{"formula": "tetragonal Co2TmGe2 (001) surface", "sg": "I4/mmm, No. 139", "xc": "ML-RPBE", "Ead of H using RPBE [eV]": -0.1}
{"formula": "tetragonal SnHgAg2Te4 (001) surface", "sg": "I-42m, No. 121", "xc": "an ML model of the study of adsorption in HSE06 (starting from r²SCAN+rVV10's structures)", "HSE06 adsorption energy of CO [eV]": -0.1}
{"formula": "trigonal ZrPdTe2 (01-13) surface", "sg": "P-3m1, No. 164", "xc": "ML-RPBE", "adsorption energy of CO calculated with the RPBE functional [eV]": -0.8}
{"formula": "Nd(ClO4)3", "sg": "P63/m", "case": "(0001) surface", "xc": "an ML model of the study of adsorption in HSE06+D4 (starting from r²SCAN+rVV10's structures)", "energy of adsorption of oxygen from D4-corrected HSE06 [eV]": 3.6}